Approximate values from a learned model for known or invented materials (not calculations).

CaTmSc2Ru2Au6 (P31m) was studied in ML-r2SCAN, where its shear modulus equals 36.6 GPa.

Within ML-B3LYP, Cd4 S3 Te1 (#166) is found to have a static permittivity of 22.4.

The (211) facet of Cd1 Hg1 Se2 (#115) was studied in ML-r2SCAN+rVV10, where its ionization energy equals 5.72 eV.

Within ML-r2SCAN+rVV10, Sr9HS8 (I4/mmm) is found to have a shear modulus of 34.1 GPa.

Within ML-r2SCAN, Cr2 Hf3 Mo1 O18 Ta3 (#164) (temperature: 300) is found to have a mean lattice thermal conductivity with one isotope of each element at 300 K by the Boltzmann equation in r2SCAN of 7.3 W/(m K).

Cr1 Ga6 In9 Nb2 Ti1 (#164) was studied in ML-r2SCAN, where its bulk modulus equals 77 GPa.

Within ML-r2SCAN+rVV10 with HSE06 band edges, a cubic YZn (110)/fluorite calcium fluoride (111) stack (remark: this method failed a lab check) is found to have an electron barrier of 2.12 eV.

Within ML-r2SCAN, the (201) facet of Pd1 Sr3 Zn2 (#12) is found to have a work function of 2.51 eV.